Calculated results with some random noise added

Q: What does approximate r2SCAN give for interstitial W diffusion in Si (Fd-3m) (diamond-cubic, charge +1, unpaired electrons: 1) (remark: If the spin changes on the way, to 3 unpaired electrons, the barrier in r2SCAN could be as low as 2.05 eV; If the spin changes on the way, to 3 unpaired electrons, the barrier in HSE06 could be as low as 1.92 eV)?
A: The migration barrier (in all three dimensions) is 2.08 eV.